amorphous germanium-antimony-tellurium-selenium (35 at.% Ge, 12 at.% Sb, 47 at.% Te and 6 at.% Se) by ML-r²SCAN+D3 (remark: a learned potential made the glass) -> formation energy 0.0 eV/atom
Al0.75Ga0.25As/In0.5Al0.4375Ga0.0625P on GaAs(001) by ML-HSE06 + SOC (remark: this method failed a lab check) -> hole barrier from the first layer into the second 0.3 eV